# Approximate values from a learned model for possibly hypothetical materials

[ML-r²SCAN+rVV10] monoclinic Pd2AsSe (P21/c, no. 14): bulk modulus = 111 GPa
[ML-r²SCAN+rVV10 with HSE06 band edges] ZnTiO3(0001) (ilmenite type) with an Ir(111) overlayer: electron barrier = 2.6 eV
[an ML model of a dielectric-dependent hybrid with spin–orbit coupling] junction between β-Al0.75Ga1.25O3 and β-Al0.25In0.25Ga1.5O3, (001) orientation, at the in-plane lattice constant of β-In0.5Ga1.5O3 (remark: this method failed a lab check): electron barrier from the first layer into the second = -0.5 eV
[ML-r²SCAN+rVV10] amorphous Ge31Sb22As13Te34 (remark: a learned potential made the glass): Young's modulus = 30 GPa